* K₄ZnSb₂S₁₀ in P2₁, at T = 300 K: ML-r2SCAN+rVV10 volumetric heat capacity at constant volume 1.4 MJ/(m³ K)
* Sc₅AgPd₂Au in P4/mbm: ML-r2SCAN R(633 nm) 53 %